Approximate values: calculated results with some random noise added.

Entry for substitutional C next to Li at an interstitial site (C<sub>Si</sub>–Li<sub>i</sub>) in Si-I: approximate HSE binding energy E<sub>b</sub> for neutral pair from neutral constituents (energy cost of separating the pair) = about 0.23 eV.
Our approximate r²SCAN (VASP, unrelaxed, k points: 3) estimate of the electron injection barrier shift for P for Si in plane 1 (site 5, with 1 Ti and 4 Si as neighbours) at a contact of amorphous Ti0.50Si0.50 on Si, wide sample 6 is -0.09 eV.
The binding energy E<sub>b</sub> for Al<sub>La</sub>[0] + O<sub>i</sub>[+2] -> (Al<sub>La</sub>-O<sub>i</sub>)[+2] (energy cost of separating the pair) obtained with approximate PBE0 for Al substituting for La next to an O interstitial (Al<sub>La</sub>–O<sub>i</sub>) in A-type La<sub>2</sub>O<sub>3</sub> (remark: the host may rearrange around Al_La–O_i(+2); the host may rearrange around O_i(+2)) is 0.87 eV.
Within approximate r²SCAN, the segregation energy from bulk InP for beryllium substituted for gallium or indium at the interface between In<sub>0.5</sub>Ga<sub>0.5</sub>As and the InP(001) substrate (1.43×10¹⁴ per cm²) comes to about -0.25 eV.
Applied to P63/mmc NiAs(10-10) on C2/c Ta2O5(100) (remark: this method failed a lab check: a barrier's change between two metals on one substrate), approximate r²SCAN+rVV10 with HSE06 band edges gives the Schottky barrier to the valence band as about 2.9 eV.
[approximate r²SCAN+rVV10] The work per unit area to separate the interface into two free surfaces for I4<sub>1</sub>/amd tin(101)/I-4 InPS<sub>4</sub>(100) (remark: this method failed a lab check: work of separation) is about 0.48 J/m².
As for the platinum ditelluride/ML hafnium diselenide junction, the unrelaxed interfacial cleavage energy with approximate r²SCAN+rVV10 comes out at 0.26 J/m².
